Q: What does ML-r2SCAN+rVV10 with HSE06 band edges give for a missing Sc atom (v_Sc) in MoScSbO6 [#61] (defect formation energy minimized over growth conditions) (remark: further charges may be stable)?
A: The E_form at the VBM (q = 0) is 5.09 eV.

Q: What does ML-DFT-r2SCAN give for Ni3In2Ge [#166]?
A: The elastic anisotropy index Aᵁ is 0.219.

Q: What does ML-DD-r2SCANH with spin-orbit coupling give for SnCu3BiS4 [#8]?
A: The lowest direct band-to-band transition energy minus band gap in DD-r2SCANH is 0.108 eV.

Task: estimate the ML-r2SCAN+rVV10 result for Ca2OTe [#129].
Answer: calculated density 4.07 g/cc

Q: What does ML-DFT-r2SCAN give for CrGdO3 [#62]?
A: The saturation magnetization is 0.000 T.

Q: What does ML-DFT-r2SCAN give for PdCrHf2 [#123]?
A: The elastic stiffness constant C66 is 63.1 GPa.

Task: estimate the ML-r2SCAN+U result for V2LaCsO5 [#2].
Answer: vibrational Helmholtz free energy at 100 K 53.7 meV per atom

Task: estimate the ML-DFT-r2SCAN result for TiAl4O4 [#91].
Answer: magnetic moment per atom 0.000 Bohr magnetons per atom